# Output of a DFT surrogate for possibly hypothetical materials

Formula  Space group  Method  Fermi-surface rms average of v_F [×10⁵ m/s]
LaSrGa  Immm, no. 71  ML-r²SCAN  3.10
Fe6Si2NiSn2Pt  P4mm, no. 99  ML-r²SCAN  3.88
Zn8SnGa2  C2/m  ML-r²SCAN  11.3
Ba3Ca4Au4  I-43m  ML-r²SCAN  2.69
Ta5NbCr4  P4/mmm  ML-r²SCAN  4.41
Zn2Pd  Pnma, no. 62  ML-r²SCAN  9.4
BaGeGa2Sn  Imm2, no. 44  ML-r²SCAN  8.6
Cr2V4Si3C3  C2/c, no. 15  ML-r²SCAN  2.20
Ba2GaAl10  Cc, no. 9  ML-r²SCAN  6.86
Y2Mg3Sc4Zn3Pd4  Amm2, no. 38  ML-r²SCAN  3.22
GdHfGa2Fe2Po2  P1, no. 1  ML-r²SCAN  2.73
Ti4AuInTe2  P-1, no. 2  ML-r²SCAN  2.36
YUTe6  Amm2, no. 38  ML-r2SCAN+rVV10  8.3
CaNb2Cu  P4mm, no. 99  ML-r²SCAN  4.15
Gd6Rh5Ag  Immm, no. 71  ML-r²SCAN  4.59
SrRh2ZnGe  P2/m, no. 10  ML-r²SCAN  4.64
Pr3TmAl3In2Sn3  R3m, no. 160  ML-r²SCAN  6.07
Sr2BaAu4Zn3  P-4m2, no. 115  ML-r²SCAN  5.44
Ti10FeSi4Rh  P-4m2, no. 115  ML-r²SCAN  1.72
Dy6ThCo5SiNi2  Immm  ML-r²SCAN  2.22
HfZr2NiRu2Ge3  Amm2, no. 38  ML-r²SCAN  3.34
Mg2AgZn7  P63/mmc, no. 194  ML-r²SCAN  9.2
Y8In2Co9MoIr2  C2/m, no. 12  ML-r²SCAN  2.06
Mg6Co5Ir  P2/m  ML-r²SCAN  3.91
Y6TiSe5  C2/m, no. 12  ML-r2SCAN+rVV10  3.26
Sr2RuSn2  C2/m, no. 12  ML-r²SCAN  2.95
NiSiTmO  R3m, no. 160  ML-r²SCAN  5.30
HfRhPdCu  Pmmm, no. 47  ML-r²SCAN  5.88
Sr2Ca13  P-1, no. 2  ML-r²SCAN  3.65
Zr17AlZn12NiMo3  R-3, no. 148  ML-r²SCAN  1.84
Th2MnAg  P4/mmm, no. 123  ML-r²SCAN  4.14
Zr3Co2PtIn3  P-62m, no. 189  ML-r²SCAN  2.76